A fitted model's guesses for real and hypothetical materials.

ScRh₂As (Cmcm, orthorhombic), (113) face by ML-r²SCAN → workfunction 4.28 eV
Mg₃SeS₂ (Immm, orthorhombic), vanadium dopant on a Mg site, at the allowed chemical potentials that minimize its formation energy by ML-r²SCAN with HSE06 band edges (remark: further charges may be stable) → defect formation energy E^f for a mid-gap Fermi level 0.33 eV
Mn₂Zn₁₁ (I4̄3m, cubic), neutral Mn vacancy, manganese-rich environment by ML-r²SCAN → E_f 0.91 eV
monolayer h-BN on Tl(10-10) by ML-r²SCAN+rVV10 with HSE06 band edges (remark: this method failed a lab check) → Ec − EF at the interface 2.29 eV
amorphous Ge34Sb9Se46Te11 by ML-r²SCAN (remark: a learned potential made the glass) → static dielectric constant 19.0
SrSnF₆ (R3̄, rhombohedral), (101̄1) face by ML-r²SCAN → specific surface energy 0.41 J/m^2
a-Zr₀.₇₃Nb₀.₂₇Ox by ML-r²SCAN+rVV10 (remark: a learned potential made the glass) → Young's modulus of elasticity 124 GPa
ZnMg₂O₃ (C2/m, monoclinic) by ML-r²SCAN and HSE06 → static εr 13.5
a-BGaOx (B:Ga = 58:42) by ML-r²SCAN with HSE06's shift (remark: a learned potential made the glass; this method failed a lab check) → predicted Tauc band gap 5.16 eV
CaHf₂Zr₆Cu₆ (P4mm, tetragonal) by ML-r²SCAN → plasma frequency 3.11 eV
Sc₅S₂Se₄ (C2/m, monoclinic), (311) face by ML-r²SCAN+rVV10 → workfunction 3.28 eV
Ce3Th3Ir2O16 (P4/mbm) by ML-r²SCAN → hole mass 2.89 m0
NiP on CdZnTe2(001) by ML-r²SCAN with HSE06 band edges (remark: this method failed a lab check) → Ec − EF at the interface 0.79 eV
AgGaSiS₄ (I4̄, tetragonal), Sn dopant on a Ga site by ML-r²SCAN with HSE06 band edges (remark: further charges may be stable) → ε(0/+1) − Ev 2.12 eV
amorphous boron silicon lanthanum oxynitride (B₀.₅₇Si₀.₂₂La₀.₂₁O₁.₀₉₂N₀.₃₄₅) by ML-r²SCAN with HSE06's shift (remark: a learned potential made the glass; this method failed a lab check) → predicted Tauc band gap 5.11 eV
Ta₂Se (P2₁/m, monoclinic), (001) face by ML-r²SCAN → ΔE_H* (r2SCAN) -0.38 eV
Ag₂HgSiS₄ (Pmn2₁, orthorhombic), Pt dopant on a Si site by ML-HSE (remark: further charges may be stable) → ε(−1/0) − Ev 1.08 eV
LaGaO₃/La₀.₅Y₀.₅ScO₃ grown on YAl₀.₅Sc₀.₅O₃(001) by an ML model of a dielectric-dependent hybrid with spin–orbit coupling (remark: this method failed a lab check) → valence band offset of the first layer with respect to the second layer -0.14 eV
NbN (100)/ML α-In₂Se₃ (octahedral In down) junction by ML-r²SCAN+rVV10 → work of separation without relaxation 1.88 J/m^2
MgHgO₂ (P4/nmm, tetragonal) by ML-DD-RSH-CAM with spin-orbit coupling → predicted VBM–CBM gap 2.95 eV
La₂BiS₅ (Pbam, orthorhombic) by ML-r²SCAN → shear modulus μ 33.7 GPa
Au (110)/ML SnS₂ junction by ML-r²SCAN+rVV10 with HSE06 band edges (remark: this method failed a lab check) → Ec − EF at the interface 0.16 eV
alpha-Ta, dilute Ir impurity by ML-r²SCAN → solution enthalpy referenced to the pure solute element -1.91 eV
Ir (001)/ilmenite-structured MgTiO₃ (0001) interface by ML-r²SCAN+rVV10 with HSE06 band edges → Ec − EF at the interface 2.65 eV